Estimates for ideal, clean interfaces

Nb (110) on BaSnO3 (100) was studied in ML-predicted r2SCAN+rVV10 (remark: this method failed a lab check: work of separation), where its work of separation per unit area equals 3.3 J/m^2.
the YF3 (111) (β-YF3 type)–Ce (111) interface was studied in ML-predicted r2SCAN+rVV10 (remark: this method failed a lab check: a work of adhesion's change between two substrates), where its interface separation energy equals 1.09 J/m^2.